orthorhombic Y<sub>2</sub>Rh<sub>3</sub>Ga<sub>5</sub> (space group Ibam) | ML-r²SCAN (remark: without LO-TO splitting) | highest optical phonon frequency at Γ: 258 cm^-1
orthorhombic Ti<sub>3</sub>Pd<sub>4</sub>Al (space group Pmma) | ML-r²SCAN | predicted band gap: 0.00 eV
P63mc CdS(11-20) on R3m MoS2(0001) | ML-r²SCAN+rVV10 with HSE06 band edges | band offset VBM(CdS) − VBM(MoS<sub>2</sub>): -0.80 eV
Cr3Ru13Si16 (space group R3) | ML-r²SCAN | E<sub>form</sub>: -0.56 eV atom⁻¹